Estimates, from a fitted model

For each compound: ML-estimated atomic volume [Å³]; ML-estimated thermal conductivity [W/(cm K)]
Mn₇.₆Co₀.₄Cl₃O₁₀ 13.77 0.029
neodymium aluminum iron oxide (Nd₂AlFeO₆) 11.29 0.044
niobium selenide (NbSe) 17.61 0.21
Sn0.98Ge0.02Rh2Au2S4 (Fddd) 18.96 0.022
Lu2CuTi2S2O14 12.50 0.021
SmCuSe2ClO6 15.92 0.018
neodymium chromium sulfide (Nd₄Cr₅S₁₃) 18.86 0.019
SrAs₂O₂ 18.94 0.022
titanium zinc manganese oxide (Ti₂Zn₂MnO₇) 11.09 0.025
DyH₂C₄O₆ 11.02 0.022
sodium tantalum lead selenide (Na₆Ta₄Pb₃Se₁₆) 27.1 0.0062
K₂Pt₃OF₁₂ 14.57 0.013
Gd6CrO12 (R-3) 13.96 0.024
intermetallic EuIn₂Sn₂ 29.5 0.11
O₂₆H₁₂Cl₄ReSe₁₄ 14.23 0.016
Si4Bi4Mo2O23 14.27 0.021